These calculated values have been blurred a little, so none is exact

InGaZnO4 [P2/m], vacancy of O next to interstitial H, an ordered alloy
functional: approximate HSE06
binding energy Eb for neutral pair from neutral constituents (positive means attraction): 1.05 eV

β-gallium oxide [C2/m], Hf_Ga–Li_Ga
functional: approximate HSE06
(+/0) CTL above the VBM: 1.05 eV

bromellite (beryllium oxide), F_O–V_Be
functional: approximate HSE06
(+/0) CTL above the VBM: 1.16 eV

c-indium oxide, Al_In–Mo_In
functional: approximate HSE06
(2+/+) CTL above the VBM: 2.22 eV

m-hafnium oxide, Nb_Hf–F_i
functional: approximate HSE06
remark: Nb_Hf–F_i can rearrange into a lower defect; F_i can rearrange into a lower defect
binding energy Eb for Nb_Hf^0 + F_i^- → (Nb_Hf-F_i)^- (positive means attraction): 0.52 eV

alpha-quartz silica, Sn_Si–Na_i
functional: approximate HSE06
binding energy Eb for neutral pair from neutral constituents (positive means attraction): 3.02 eV

wurtzite gallium nitride, migration of the Sb interstitial, +3 charge state
functional: approximate HSE06
remark: In r2SCAN another form that isn't compact lies up to 0.1 eV below the one that the barrier counts from
barrier to migration along the (0 0 1) plane: 2.04 eV

4H-silicon carbide [P63mc], Be_Si–Be_Si
functional: approximate HSE06
remark: Be_Si–Be_Si(0) may not be converged; Be_Si–Be_Si can rearrange into a lower defect
acceptor ionization energy (0/-): 0.14 eV